At the ML-HSE06 with spin–orbit coupling level, the interface of Zn₀.₉₃₇₅Mg₀.₀₆₂₅S₀.₆₈₇₅Te₀.₃₁₂₅ with SiSn (Sn fraction 0.0625), (001) orientation, at the in-plane lattice constant of Si₀.₇₂Ge₀.₂₈ (remark: this method failed a lab check) shows an electron barrier from the first layer into the second of -0.37 eV.
According to ML-r²SCAN+rVV10, amorphous SiZrON (28.6 at.% Si, 5.9 at.% Zr, 59 at.% O and 6.6 at.% N) (remark: a learned potential made the glass) has a formation energy of -2.83 eV/atom.
At the ML-r²SCAN level, Pt₂MnGe(110) (space group Pnma) shows a work function of 4.80 eV.
At the ML-r²SCAN level, ZnGeSiO₅(201̄) (space group P2₁/m) shows an ionization energy of 7.73 eV.